Properties predicted by machine learning for possibly hypothetical materials (not simulated directly)

With ML-r2SCAN+rVV10, we obtain for Sb(0001) on TiO2(101) (rutile structure) (remark: this method failed a lab check) an interfacial cleavage energy of 0.30 J/m^2.
Calculations on In(101)/Li2CO3(001) with ML-r2SCAN+rVV10 (remark: this method failed a lab check) yield an interfacial cleavage energy of 0.29 J/m^2.
With ML-r2SCAN+rVV10, we obtain for Al3Sc(111)/MgF2(100) (remark: this method failed a lab check) an interfacial cleavage energy of 0.38 J/m^2.
With ML-r2SCAN+rVV10, we obtain for Cu3Au(111) on B-ended VB2(0001) (aluminium diboride structure) (remark: this method failed a lab check) an interfacial cleavage energy of 3.11 J/m^2.
With ML-r2SCAN+rVV10, we obtain for K(110)/Si2N2O(010) (remark: this method failed a lab check) an interfacial cleavage energy of 1.19 J/m^2.
With ML-r2SCAN+rVV10, we obtain for Re(0001)/LiYF4(101) (remark: this method failed a lab check) an interfacial cleavage energy of 0.54 J/m^2.
With ML-r2SCAN+rVV10, we obtain for Hf(0001)/TiAl-terminated Ti3AlC(001) (remark: this method failed a lab check) an interfacial cleavage energy of 3.26 J/m^2.
With ML-r2SCAN+rVV10, we obtain for Au(111) on Sn-ended Zr2SnC(0001) (211 MAX structure) (remark: this method failed a lab check) an interfacial cleavage energy of 2.24 J/m^2.
With ML-r2SCAN+rVV10, we obtain for Sc(0001)/Ta-terminated TaB2(0001) (remark: this method failed a lab check) an interfacial cleavage energy of 3.97 J/m^2.
With ML-r2SCAN+rVV10, we obtain for Zn(0001) on HfO2(111) (baddeleyite structure) (remark: this method failed a lab check) an interfacial cleavage energy of 0.60 J/m^2.
With ML-r2SCAN+rVV10, we obtain for Al(111) on Nb2C(01−12) (anti-CdI2 structure) (remark: this method failed a lab check) an interfacial cleavage energy of 3.28 J/m^2.
With ML-r2SCAN+rVV10, we obtain for Rh(001) on Mo2C(111) (ζ-Fe2N structure) (remark: this method failed a lab check) an interfacial cleavage energy of 4.59 J/m^2.
Calculations on Mg(0001)/MoO3(100) with ML-r2SCAN+rVV10 (remark: this method failed a lab check) yield an interfacial cleavage energy of 3.02 J/m^2.
With ML-r2SCAN+rVV10, we obtain for Ir(111)/LaB6(111) (remark: this method failed a lab check) an interfacial cleavage energy of 3.07 J/m^2.
With ML-r2SCAN+rVV10, we obtain for CoAl(110)/Mg2SiO4(100) (remark: this method failed a lab check) an interfacial cleavage energy of 0.94 J/m^2.
Calculations on Au(111)/Zr-terminated CaZrO3(010) with ML-r2SCAN+rVV10 (remark: this method failed a lab check) yield an interfacial cleavage energy of 0.96 J/m^2.
With ML-r2SCAN+rVV10, we obtain for Ag(001)/TiC(001) (remark: this method failed a lab check) an interfacial cleavage energy of 1.65 J/m^2.
Calculations on TiAl(101)/Sc2Si2O7(111) with ML-r2SCAN+rVV10 (remark: this method failed a lab check) yield an interfacial cleavage energy of 1.42 J/m^2.
Calculations on Tl(0001)/BaF2(110) with ML-r2SCAN+rVV10 (remark: this method failed a lab check) yield an interfacial cleavage energy of 0.30 J/m^2.
Calculations on La(111)/Nb-terminated Nb2AlC(0001) with ML-r2SCAN+rVV10 (remark: this method failed a lab check) yield an interfacial cleavage energy of 2.99 J/m^2.
With ML-r2SCAN+rVV10, we obtain for TiN(001)/Mo2B(101) (remark: this method failed a lab check) an interfacial cleavage energy of 2.90 J/m^2.
Calculations on Mo(110) on CaO(110) (rock salt structure) with ML-r2SCAN+rVV10 (remark: this method failed a lab check) yield an interfacial cleavage energy of 1.86 J/m^2.
Calculations on Cd(0001)/Ti2N(111) with ML-r2SCAN+rVV10 (remark: this method failed a lab check) yield an interfacial cleavage energy of 1.70 J/m^2.
With ML-r2SCAN+rVV10, we obtain for Pb(111)/LiF(001) (remark: this method failed a lab check) an interfacial cleavage energy of 0.25 J/m^2.